Estimates, from a fitted model

# ML-estimated band gap [electron-volts]; ML-estimated Debye temperature [K]; ML-estimated formation enthalpy per atom [eV atom⁻¹]; ML-estimated atomic volume Ω [Å³]
CsRb<sub>5</sub>Te<sub>3</sub> 3.07 113 -1.21 49.5
LiCu3GeS4 2.23 339 -0.59 18.03
Ba<sub>2</sub>Sb<sub>2</sub>S<sub>3</sub>O<sub>2</sub> 2.40 214 -1.72 24.5
Ca<sub>0.7</sub>Ba<sub>0.3</sub>Cu<sub>3</sub>Ti<sub>4</sub>O<sub>12</sub> 1.64 623 -2.61 10.23
Ca<sub>2</sub>P<sub>2</sub>S<sub>7</sub> 3.40 301 -1.15 22.6
YWN3 2.02 370 -1.06 14.26
Lu0.22Nd0.78VO4 3.56 396 -3.15 14.10
Cu<sub>2</sub>N<sub>3</sub>Cl 3.20 231 0.20 15.45
K<sub>2</sub>MgSn<sub>2</sub>S<sub>6</sub> 2.61 215 -1.05 26.8
tetragonal La<sub>2</sub>Ir<sub>0.25</sub>Sb<sub>0.75</sub>O<sub>2</sub> [I4/mmm] 0.86 273 -2.96 21.8
Al0.168Ga0.112La0.04B0.68N 5.05 890 -1.25 9.35
CsNa<sub>2</sub>O<sub>3</sub>H<sub>3</sub> 5.00 278 -1.46 13.04
K<sub>6</sub>Ta<sub>2.86</sub>Nb<sub>1.14</sub>S<sub>22</sub> 1.94 200 -0.99 25.3
GaLi<sub>5</sub>Se<sub>2</sub>S<sub>2</sub> 3.41 350 -1.35 18.36
triclinic H<sub>4</sub>C<sub>12</sub>S<sub>4</sub>I<sub>0.06</sub>Br<sub>2</sub>Cl<sub>1.94</sub>O<sub>2</sub> [P-1] 2.03 204 0.03 15.66
orthorhombic Bi<sub>9</sub>Mg<sub>4</sub>Ca<sub>9</sub> [Pbam] 0.31 200 -0.83 30.7
Si<sub>3</sub>P<sub>3.2</sub>N<sub>0.8</sub> 1.55 520 -0.35 17.75
ZrHo<sub>2</sub>S<sub>5</sub> 1.54 316 -2.13 19.83
Pb<sub>6</sub>TbClO<sub>7</sub> 2.65 178 -1.64 20.4
HfS0.3Se1.7 [P-3m1] 1.26 197 -1.53 24.5
Ge<sub>0.94</sub>Ti<sub>0.06</sub>O<sub>2</sub> 4.49 497 -2.00 12.11
Si<sub>0.63</sub>Sn<sub>0.37</sub> 0.83 372 0.05 24.6
In<sub>0.1</sub>Al<sub>0.9</sub>Sb 1.61 280 -0.24 29.4
SnAg<sub>2</sub>CuTe<sub>4</sub> 0.27 162 -0.14 29.8
CsCuTeO<sub>4</sub>I 2.04 182 -1.22 21.9
CsBiSe<sub>2</sub>O<sub>6</sub> 3.59 203 -1.25 18.13
GaInTe<sub>3</sub> 1.06 174 -0.48 33.1
K2Ga2S5 2.99 231 -1.14 25.4
LiAlGeSe4 [I-4] 2.58 241 -0.85 24.3
TcCdBr<sub>6</sub> 1.80 142 -0.76 29.5
Zn<sub>3</sub>As<sub>2</sub>Se<sub>3</sub>S<sub>5</sub> 2.04 248 -0.48 23.3
Se<sub>0.04</sub>Mg<sub>0.96</sub>SnP<sub>2</sub> 1.91 341 -0.43 24.8